| Compound | Theory | Remark | Work of separation (WoS) [J/m²] |
|---|---|---|---|
| Pt(111) on MoB(112) (α-MoB structure) | ML-r2SCAN+rVV10 | this method failed a lab check | 4.4 |
| Mo(110)/Pb-ended tetragonal perovskite-structured PbTiO3(100) | ML-r2SCAN+rVV10 | this method failed a lab check | 1.3 |
| CuAu(101) on La2SiO5(100) (X1 oxyorthosilicate structure) | ML-r2SCAN+rVV10 | this method failed a lab check | 0.9 |
| Ni(111)/fluorite-structured NiSi2(111) | ML-r2SCAN+rVV10 | this method failed a lab check | 3.7 |
| Cu3Au(111)/tugarinovite-structured WO2(111) | ML-r2SCAN+rVV10 | this method failed a lab check | 1.5 |
| W(110) on N-ended Ta2N(11−21) (ε-Fe2N structure) | ML-r2SCAN+rVV10 | this method failed a lab check | 3.9 |
| Cu(001) on Ti5Si3(10−10) (Mn5Si3 structure) | ML-r2SCAN+rVV10 | this method failed a lab check | 3.5 |
| Fe(110) on LaScO3(100) (orthorhombic perovskite structure) | ML-r2SCAN+rVV10 | this method failed a lab check | 1.8 |
| Rh(001)/fluorite-structured NiSi2(110) | ML-r2SCAN+rVV10 | this method failed a lab check | 4.9 |
| Os(0001)/orthorhombic perovskite-structured SrSnO3(001) | ML-r2SCAN+rVV10 | this method failed a lab check | 2.3 |
| Cu3Au(111) on LaGaO3(010) (orthorhombic perovskite structure) | ML-r2SCAN+rVV10 | this method failed a lab check | 1.8 |
| CuZn(110) on NaCl(110) (rock salt structure) | ML-r2SCAN+rVV10 | this method failed a lab check | 0.4 |
| Ni(111) on Ta2B(101) (CuAl2 structure) | ML-r2SCAN+rVV10 | this method failed a lab check | 4.8 |
| CoAl(110)/MnP-structured IrSi(011) | ML-r2SCAN+rVV10 | this method failed a lab check | 3.5 |
| Ir(001)/CrB-structured YSi(111) | ML-r2SCAN+rVV10 | this method failed a lab check | 4.5 |
| Al(111)/rock salt-structured NbN(001) | ML-r2SCAN+rVV10 | this method failed a lab check | 1.7 |
| Os(0001)/rock salt-structured NaCl(001) | ML-r2SCAN+rVV10 | this method failed a lab check | 0.4 |
| Pd(001)/CuAl2-structured Ni2B(112) | ML-r2SCAN+rVV10 | this method failed a lab check | 4.0 |
| Al(111)/zabuyelite-structured Li2CO3(001) | ML-r2SCAN+rVV10 | this method failed a lab check | 0.3 |
| CuZn(110)/anti-CdI2-structured Ta2C(0001) | ML-r2SCAN+rVV10 | this method failed a lab check | 4.2 |
| Au(111) on ZrSi(210) (FeB structure) | ML-r2SCAN+rVV10 | this method failed a lab check | 2.6 |
| CuAu(101) on PtSi(011) (MnP structure) | ML-r2SCAN+rVV10 | this method failed a lab check | 2.4 |
| Ti(0001) on TiB(210) (FeB structure) | ML-r2SCAN+rVV10 | this method failed a lab check | 4.6 |
| Al3Sc(111)/ζ-Fe2N-structured V2C(111) | ML-r2SCAN+rVV10 | this method failed a lab check | 3.1 |
| Rh(111) on WB(110) (α-MoB structure) | ML-r2SCAN+rVV10 | this method failed a lab check | 4.6 |
| Ir(001)/rock salt-structured ZrN(001) | ML-r2SCAN+rVV10 | this method failed a lab check | 4.3 |
| Pb(001) on HfSiO4(100) (zircon structure) | ML-r2SCAN+rVV10 | this method failed a lab check | 0.4 |
| Na(110)/TiO2(001) (brookite type) | ML-r2SCAN+rVV10 | this method failed a lab check | 1.2 |
| Fe(110)/MnP-structured PtSi(210) | ML-r2SCAN+rVV10 | this method failed a lab check | 3.5 |
| Os(0001)/fluorite-structured NiSi2(110) | ML-r2SCAN+rVV10 | this method failed a lab check | 4.4 |
| TiN(001) on ZrO2(001) (baddeleyite structure) | ML-r2SCAN+rVV10 | this method failed a lab check | 1.4 |
| Ti(0001)/orthorhombic perovskite-structured CaTiO3(001) | ML-r2SCAN+rVV10 | this method failed a lab check | 2.8 |